Estimated by a model fitted to DFT

With ML-predicted r2SCAN+rVV10, we obtain for VN (100)/BeO<sub>2</sub>H<sub>2</sub> (011) (remark: this method failed a lab check: work of separation) a work of separation (WoS) of 0.5 J/m2. Calculations on Cmcm Hf3AlN(021) on Pnma NiGe(001) with ML-predicted r2SCAN+rVV10 yield a work of separation (WoS) of 3.8 J/m2. Calculations on Pn-3m Cu2O(111) on P-3m1 CaO2H2(0001) with ML-predicted r2SCAN+rVV10 yield a work of separation (WoS) of 0.4 J/m2. With ML-predicted r2SCAN+rVV10, we obtain for NbGa<sub>3</sub> (101)/HfMo<sub>2</sub> (100) a work of separation (WoS) of 4.1 J/m2.